# Approximate values from a learned model for known or invented materials (not first-principles results)

1. C$_{14}$H$_{12}$N$_{2}$O$_{3}$Se in No. 2: ML-r2SCAN+rVV10 hole effective mass m$_{p}$* 7.5 m_0
2. Pb2Mn(GeO4)(Ge2O7) in P21/c, (010) surface, from the bulk band edges: ML-r2SCAN+U ionization energy 6.27 eV
3. Nd$_{2}$Pa$_{2}$Mn$_{4}$PtO$_{14}$ in No. 2, at T = 300 K: ML-r2SCAN+U isotopically pure lattice thermal conductivity 2.97 W m-1 K-1
4. YNiZnP2 in P3m1: ML-DFT (r2SCAN) shear modulus μ 50 GPa
5. ordered Hf$_{0.5}$Zr$_{1.5}$N in No. 166: ML-r2SCAN+rVV10 ΔE$_{f}$ -1.40 eV per atom
6. Al3Ti on amorphous SiO2: ML-DFT (r2SCAN) (remark: a learned potential made the glass) unrelaxed W$_{ad}$ 0.80 J/m2
7. KSi$_{18}$As$_{6}$ in No. 162: ML-DFT (r2SCAN) predicted band gap 0.08 eV
8. TaNi2Ga on ZnTe(110): ML-DFT (r2SCAN) interface energy per unit area 1.01 J/m2